ML estimates for known or invented materials (not first-principles results)

## Nb2MoAl3 (R-3m)
ML-r²SCAN results
plasma frequency: 3.50 eV